Machine-learning estimates, not calculations

Ru (0001) with a TaB (001) overlayer by ML-predicted r2SCAN+rVV10 → work of separation 5.12 J/m²
MgI2 (0001) with an InBi (001) overlayer by ML-predicted r2SCAN+rVV10 (remark: this method failed a lab check: work of separation) → work of separation 0.19 J/m²
GaP (100) with a Fe (110) overlayer by ML-predicted r2SCAN+rVV10 (remark: this method failed a lab check: work of separation) → work of separation 2.9 J/m²
Au(001) on CaTiO3(001) (orthorhombic perovskite structure) by ML-predicted r2SCAN+rVV10 (remark: this method failed a lab check: a work of adhesion's change between two substrates) → work of separation 0.77 J/m²